Surrogate-model predictions

CuAlO2 (01-12) [R-3m] grown on FeSe2 (010) [Pnnm] by ML-r²SCAN+rVV10 → work of separation 0.5 J/m²
YRh2 (110) [Fd-3m] grown on Ag2ZnSnS4 (001) [I-42m] by ML-r²SCAN+rVV10 (remark: this method failed a lab check: work of separation) → work of separation 2.25 J/m²
SrHg (111) [Pm-3m] grown on ZnF2 (100) [P42/mnm] by ML-r²SCAN+rVV10 (remark: this method failed a lab check: work of separation) → work of separation 1.39 J/m²
NiAl (110) [Pm-3m] grown on SrPd5 (10-10) [P6/mmm] by ML-r²SCAN+rVV10 → work of separation 3.56 J/m²
NdCd (100) [Pm-3m] grown on LaNi2 (111) [Fd-3m] by ML-r²SCAN+rVV10 → work of separation 2.45 J/m²
P-6m2 TaN(10-10) on Fm-3m Li2Te(111) by ML-r²SCAN+rVV10 (remark: this method failed a lab check: work of separation) → work of separation 0.5 J/m²
Fe3C (110) [Pnma] grown on RuGa2 (001) [Fddd] by ML-r²SCAN+rVV10 (remark: this method failed a lab check: work of separation) → work of separation 3.45 J/m²
Mo2GaC (0001) [P63/mmc] grown on B6O (10-11) [R-3m] by ML-r²SCAN+rVV10 (remark: this method failed a lab check: work of separation) → work of separation 4.22 J/m²
PtO2 (110) [Pnnm] grown on SnF3 (100) [Fm-3m] by ML-r²SCAN+rVV10 → work of separation 0.91 J/m²
CuBr (100) [F-43m] grown on GaAs (100) [F-43m] by ML-r²SCAN+rVV10 → work of separation 1.53 J/m²
CaTi2O4 (001) [Cmcm] grown on Al4C3 (0001) [R-3m] by ML-r²SCAN+rVV10 (remark: this method failed a lab check: work of separation) → work of separation 1.62 J/m²
P4/mmm TaRu(101) on P-6m2 TaN(11-20) by ML-r²SCAN+rVV10 → work of separation 4.14 J/m²
YPt3 (100) [Pm-3m] grown on HfGe2 (010) [Cmcm] by ML-r²SCAN+rVV10 → work of separation 4.07 J/m²
Fm-3m ZrB12(111) on P63/mmc ZrNi3(0001) by ML-r²SCAN+rVV10 → work of separation 5.49 J/m²
Ni2In3 (0001) [P-3m1] grown on GeSe (100) [Pnma] by ML-r²SCAN+rVV10 (remark: this method failed a lab check: work of separation) → work of separation 0.84 J/m²
Zr (10-10) [P63/mmc] grown on ZnSiAs2 (110) [I-42d] by ML-r²SCAN+rVV10 (remark: this method failed a lab check: work of separation) → work of separation 2.94 J/m²
Hf (0001) [P63/mmc] grown on GaAs (110) [F-43m] by ML-r²SCAN+rVV10 (remark: this method failed a lab check: work of separation) → work of separation 2.74 J/m²
interface between Li (110) and BN (0001) (layered boron nitride structure) by ML-r²SCAN+rVV10 (remark: this method failed its lab check) → work of separation 0.2 J/m²
Ti (0001) [P63/mmc] grown on Ru4Si3 (001) [Pnma] by ML-r²SCAN+rVV10 → work of separation 5.2 J/m²
TiAl (101) [P4/mmm] grown on LaCuO3 (10-14) [R-3c] by ML-r²SCAN+rVV10 → work of separation 5.68 J/m²
Ag (110) [Fm-3m] grown on Cu2CdSiTe4 (110) [I-42m] by ML-r²SCAN+rVV10 (remark: this method failed a lab check: work of separation) → work of separation 1.17 J/m²
Na(110) on NbN(110) (rock salt structure) by ML-r²SCAN+rVV10 (remark: this method has passed no lab check, and failed one on pairs that react) → work of separation 1.6 J/m²
ZrGe (001) [Pnma] grown on PtTe (0001) [R-3m] by ML-r²SCAN+rVV10 → work of separation 1.37 J/m²
W (110) [Im-3m] grown on IrP3 (110) [Im-3] by ML-r²SCAN+rVV10 (remark: this method failed a lab check: work of separation) → work of separation 3.64 J/m²